Surrogate-model predictions

[ML-predicted HSE06] SiC (P63mc), Zn on Si moving with a neighbouring V_Si, q = 0, 4H: migration barrier = 5.16 eV
[ML-predicted r2SCAN] WC-type TaN, vacancy-assisted Zr on N sites (with V_N): energy barrier for diffusion (excluding formation) = 5.05 eV
[ML-predicted HSE06] MgO (Fm-3m), vacancy-assisted Y on Mg sites (with V_Mg) in the -1 charge state, rock-salt: migration barrier = 2.83 eV
[surrogate r2SCAN] β-Ga2O3, H interstitial in the -1 charge state: activation energy for migration = 0.99 eV
[ML-predicted HSE06] garnet Y3Al5O12, W atom at an interstitial site carrying total charge +1: migration energy = 1.04 eV
[ML-r2SCAN] TiC (Fm-3m), Bi migration by the vacancy mechanism, rock-salt, on Ti's site, paired with a vacancy of Ti: migration barrier = 5.41 eV
[ML-predicted r2SCAN] NiSi2 (Fm-3m), vacancy-assisted Mo on Si sites (with V_Si), fluorite-type: kinetic barrier to long-range diffusion = 2.08 eV
[surrogate HSE06] HfO2, Fe(i) in the +2 charge state, polar orthorhombic: migration enthalpy = 2.76 eV
[ML-HSE06] Y2O3 (Ia-3), O-site S with an adjacent O vacancy in the 0 charge state, bixbyite: diffusion barrier = 2.52 eV
[ML-r2SCAN] C, Ga on the C site paired with a C vacancy carrying total charge +1, diamond-cubic: rate-limiting migration barrier = 9.26 eV
[ML-estimated r2SCAN] zinc-blende CdTe, -1 state of F_Te with a neighbouring V_Te: migration energy = 1.71 eV
[ML-estimated r2SCAN] zinc-blende ZnS, vacancy-mediated F_S (V_S partner) carrying total charge +1: rate-limiting migration barrier = 2.48 eV